formula  space group  functional  remark  result
amorphous Si38Al39Ni13Sr10 oxide  -  ML-r2SCAN+rVV10  a learned potential made the glass  per-atom formation energy -3.0 eV atom⁻¹
orthorhombic NiRu3Zr4  Pmmm, orthorhombic  ML-r²SCAN  -  plasma frequency 4.0 eV
orthorhombic Lu3O7Ta  Amm2, orthorhombic  ML-r²SCAN  without LO-TO splitting  ω_max(Γ) 866 1/cm
Ge(111)–PdSn interface  -  ML-r2SCAN with HSE06 band edges  this method failed a lab check  n-type Schottky barrier 0.7 eV